Machine-learning estimates, not calculations

cubic TiW(100) [bcc (100)] on top of tetragonal Mo5Si3(110) | ML-estimated r²SCAN+rVV10 | work of separation 4.4 J/m2